Estimates, from a fitted model

Columns: ML-estimated S-wave velocity [km/sec]; ML-estimated enthalpy of formation [eV/atom]; ML-estimated Debye θ [K]; ML-estimated highest Γ-point phonon frequency [cm⁻¹]
Ba0.42Ni4Sb11.03Sn0.97, 2.4 -0.23 256 220
Tm0.1Sc0.9, 2.9 -0.14 309 230
InNi6O, 2.7 -0.34 352 400
Hf0.02Zr0.98SeS, 2.3 -1.65 240 320
ZnSnO2, 2.2 -1.55 281 600
Mn3Zn3GaAgTe8, 1.8 -0.48 192 230
BaGdCo3Cl11, 1.8 -1.74 205 330
Zn1.23Sn0.77N2, 3.4 -0.15 459 680
Ge0.87Mn0.05Sb0.0056As0.0744Te, 1.9 -0.19 206 200
CrCo3NiAsP9, 4.5 -0.45 600 480
SrZn1.92Be0.08Sb2, 1.9 -0.54 217 260
FeC2 (space group P6_422), 4.9 0.32 754 1000
Ca2MgSb2, 2.5 -0.98 263 260
Mg7Si2NiO12, 4.9 -2.99 760 930
Ba2PrNi3O6, 2.8 -2.28 349 620
RbCuSe4, 1.5 -0.47 166 270
K8Zn13.34Cu4.66Sb28, 1.9 -0.25 202 220
Cu2Al0.02Ge0.98Se3 (space group Imm2), 2.1 -0.30 249 300